SrGd2O4 (100) (Pnma)/InAs (110) (F-43m) heterostructure by ML-r²SCAN+rVV10 with HSE06 band edges (remark: 4f levels left out) -> valence band offset of SrGd2O4 with respect to InAs -1.55 eV
MgO (100) (Fm-3m)/Y2O3 (110) (Ia-3) heterostructure by ML-r²SCAN+rVV10 with HSE06 band edges -> valence band offset of MgO with respect to Y2O3 0.08 eV
KF (100) (Fm-3m)/SiC (111)B (F-43m) heterostructure, lattice match 2 by ML-r²SCAN+rVV10 with HSE06 band edges -> valence band offset of KF with respect to SiC -4.87 eV
Cmce KO(110) on Ia-3 Sc2O3(100) by ML-r²SCAN+rVV10 with HSE06 band edges -> valence band offset of KO with respect to Sc2O3 1.35 eV